Surrogate-model predictions

When I41/amd Mo2N(001) on Fm-3m La(100) is calculated with ML-r2SCAN+rVV10, the W_sep is 2.5 J/m². When cubic YSe(100) grown on tetragonal Mo3B2(110) is calculated with ML-r2SCAN+rVV10, the W_sep is 2.5 J/m². We ran ML-r2SCAN+rVV10 on Fm-3m ZrN(100) on I4/mmm VNi3(101) and found that its W_sep is 3.4 J/m². We ran ML-r2SCAN+rVV10 on I-4 Ti3Ge(101) on I4/mcm Nb5Ge3(101) and found that its W_sep is 4.2 J/m². We ran ML-r2SCAN+rVV10 on NaCl-type ThP(100) grown on cubic YP(100) and found that its W_sep is 2.1 J/m². We ran ML-r2SCAN+rVV10 on Al3Sc(111) bonded to rutile-type RuO2(101) (remark: this method has passed no lab check, and failed one on pairs that react) and found that its W_sep is 4.2 J/m². We ran ML-r2SCAN+rVV10 on orthorhombic SrSn(010) grown on body-centered cubic Mo(110) and found that its W_sep is 1.8 J/m². When monoclinic BaBiO3(010) grown on rhombohedral KHoS2(10-14) is calculated with ML-r2SCAN+rVV10, the W_sep is 1 J/m².